According to ML-optB86b-vdW, monoclinic AgZnGaSe3 [Cm] has a predicted band gap of 0.14 eV.
According to ML-DFT (r2SCAN), monoclinic Sr5Ga7Sn3Au4 [P21/c] has an energy of formation of -0.60 eV per atom.